Q: What does ML-r2SCAN meta-GGA give for CaScZn6Ga4Cu6 [R3]?
A: The cohesive energy is 2.97 eV/atom.

Q: What does ML-r2SCAN+rVV10 give for SePuCl4 [P2/m]?
A: The cohesive energy is 3.60 eV/atom.

Q: What does ML-r2SCAN meta-GGA give for Y6Ti8Ge3P9Rh4 [P-4m2]?
A: The cohesive energy is 5.47 eV/atom.

Task: estimate the ML-r2SCAN meta-GGA result for PdMg6Sb2 [P-62m].
Answer: cohesive energy 2.59 eV/atom

Q: What does ML-r2SCAN meta-GGA give for Ga4AgAu3Y2 [P-3m1]?
A: The cohesive energy is 3.87 eV/atom.

Task: estimate the ML-r2SCAN meta-GGA result for K2PdAu4 [Pmma].
Answer: cohesive energy 3.05 eV/atom

Task: estimate the ML-r2SCAN meta-GGA result for Li2CeIrO5 [Pm].
Answer: cohesive energy 5.41 eV/atom

Q: What does ML-r2SCAN+rVV10 give for Ge3H7Cl9O [P21/c]?
A: The cohesive energy is 3.06 eV/atom.

Task: estimate the ML-r2SCAN meta-GGA result for NiHf2 [I4/mcm].
Answer: cohesive energy 6.09 eV/atom

Task: estimate the ML-r2SCAN meta-GGA result for Co3Tm2YGe4 [P4/nmm].
Answer: cohesive energy 4.92 eV/atom

Task: estimate the ML-r2SCAN+rVV10 result for Ir2La6PSe3 [C2/m].
Answer: cohesive energy 6.06 eV/atom

Task: estimate the ML-r2SCAN meta-GGA result for Ti11Sn4As6Se [P4/mmm].
Answer: cohesive energy 4.61 eV/atom

Task: estimate the ML-r2SCAN meta-GGA result for Sn6AlBiO16 [P2].
Answer: cohesive energy 4.79 eV/atom

Q: What does ML-r2SCAN meta-GGA give for AlNiMn4 [P-1]?
A: The cohesive energy is 3.70 eV/atom.

Q: What does ML-r2SCAN meta-GGA give for Ru6MoCu4Hf9Se6 [I4/mmm]?
A: The cohesive energy is 5.88 eV/atom.

Task: estimate the ML-r2SCAN meta-GGA result for RhMn4Ta [F-43m].
Answer: cohesive energy 4.44 eV/atom

Task: estimate the ML-r2SCAN meta-GGA result for PtCu [P4/nmm].
Answer: cohesive energy 4.94 eV/atom

Q: What does ML-r2SCAN meta-GGA give for Ga5CrNb12C6 [P-62m]?
A: The cohesive energy is 6.39 eV/atom.

Task: estimate the ML-r2SCAN meta-GGA result for Au9Mn2Y [P6/mmm].
Answer: cohesive energy 3.74 eV/atom

Q: What does ML-r2SCAN meta-GGA give for Co2TlIO6 [R3]?
A: The cohesive energy is 3.73 eV/atom.

Task: estimate the ML-r2SCAN meta-GGA result for Ca2Sr10Ba [Fmmm].
Answer: cohesive energy 1.82 eV/atom

Q: What does ML-r2SCAN meta-GGA give for ordered Ba1.75Sr0.25ZnRh [Pmma]?
A: The cohesive energy is 3.02 eV/atom.

Q: What does ML-r2SCAN+rVV10 give for BiSrBa [P4/nmm]?
A: The cohesive energy is 3.22 eV/atom.

Task: estimate the ML-r2SCAN meta-GGA result for BeK2F5 [C2/c].
Answer: cohesive energy 4.16 eV/atom